Read every value below as a machine-learned estimate of what the stated method would give, not as a calculation or measurement. Some random noise has been added.

This section concerns an interstitial Ta atom placed at the V3Ge-on-SiGe(001) interface (remark: an idealized interface), whose bulk-to-interface transfer energy (dopant energy at the best interface site minus that in the semiconductor) in ML-r2SCAN is about -3.0 eV.
Based on ML-r2SCAN, the best-site segregation energy for substitutional Ga on the Si site in the interfacial region of Ni3B/SiGe(110) (remark: an idealized interface) is estimated at -0.5 eV.
System: S occupying one Ge site at the interface of Ge(111) with an overlayer of Zr2Si (remark: an idealized interface); functional: ML-r2SCAN; best-site segregation energy (interface minus semiconductor interior): about -3.5 eV.
For TiCu2Al on SiGe(110) with interstitial Mo at the interface (remark: an idealized interface), the segregation energy (negative when the best interface site is more stable than a site inside the semiconductor) expected from ML-r2SCAN is -2.6 eV.
In the case of one S atom in place of a host Si atom at the junction of Sb and SiGe(110) (remark: an idealized interface), the segregation energy (minimum dopant energy over interface sites minus its energy within the semiconductor) from ML-r2SCAN is -1.9 eV.
The energy of segregation (dopant at the optimal interface site minus dopant in the semiconductor) that ML-r2SCAN assigns to a substitutional Sn atom at the interface of VIr3 (relaxed from COD 1538096) on Ge(001) (remark: an idealized interface) is 0.03 eV.
Density functional theory with ML-r2SCAN puts the energy of segregation (dopant at the optimal interface site minus dopant in the semiconductor) for one Mo atom in an interstitial position at the Ge(001) face beneath a layer of Hf (hcp) (remark: an idealized interface) at -3.54 eV.
